Estimated by a model fitted to DFT

Compound; Functional; W_sep [J/m2]
CuI(110) [F-43m] deposited on YPtSb(110) [F-43m]; surrogate r²SCAN+rVV10; 0.86